compound  space group  system  functional  remark  result
Cd$_{4}$Te$_{2}$SeS  I$\bar{4}$2m, no. 121  point defect N$_{Te}$  an ML model of the study of a defect (r2SCAN+rVV10, against HSE06's band edges)  further charges may be stable  defect's formation energy in mid-gap, under the growth that favours it 2.92 eV
YFeN$_{2}$  Pnma, no. 62  iron–yttrium anti-site defect pair, charge: 0  ML-r²SCAN  -  energy to exchange two nearby atoms 3.70 eV